Estimates, from a fitted model

For each compound: ML-estimated band gap [electron volts]; ML-estimated volume per atom [Å^3]; ML-estimated compression modulus [GPa]; ML-estimated modulus of rigidity [GPa]
Cs2TbNaBr4 = 1.87 36.2 16 7.9
Ca3Cu2(IS2)2 = 2.01 24.1 41 19
In2As2Se3S3 = 1.70 24.0 31 16
AlCoS2 (space group I-42d, #122) = 1.18 17.30 76 34
CsZnInTe3 = 1.86 37.2 17 10
LaAgGaAsO6 = 3.28 13.14 110 44
InCuSe1.17S0.83 = 1.13 22.9 61 24
Fe4V2O11 = 1.63 11.55 130 58
EuCr2Se4 = 1.09 22.3 64 30
SrCdSiSe4 (space group Ama2, #40) = 2.92 27.0 38 19
KCr3O5 = 2.42 11.33 150 77
Tl2IrBr5 = 1.95 30.1 18 7.8
NaZn2TlBr2O3 (space group R32) = 3.82 22.5 29 13
Zn0.5Mn0.5Ga2Se4 = 2.45 24.4 47 23
Cs2BaP2Se11 = 2.24 31.9 15 8
Cs6CSe3Cl21 = 2.94 30.3 12 5.8
RbGe0.6Si0.4Cl3 = 3.68 30.4 11 5.2
Li1.84Cs0.16ZnSnS4 = 2.85 21.9 42 19
Cd0.07Hg0.93Se = 0.58 28.1 54 15
Gd6As2PdS10Br6 = 1.85 24.7 42 19
Cs3.88K0.12HgP2 = 1.35 42.1 16 6.7
NdCd3P3 = 0.81 23.5 62 33
AgTe0.9Se0.1 = 0.49 25.5 42 11
YbZnCuS3 = 2.12 19.43 69 30
Na3DyBr6 = 4.97 30.6 16 8
Cs2LaCl5 = 6.98 34.6 17 8
Cu3AsSe4Br (space group P63mc) = 1.31 22.5 45 19
Cu0.1Se3SnTl1.9 = 1.08 29.3 21 10
Zn0.6Cd0.4Se = 2.18 24.8 59 22
Fe3(NO4)2(OH)5·2H2O (space group P1, #1) = 2.91 9.61 36 16
K3B6Cl0.8Br0.2O10 = 6.82 13.11 56 33
Ga1.3Sb0.7Se0.3 = 0.73 26.2 53 29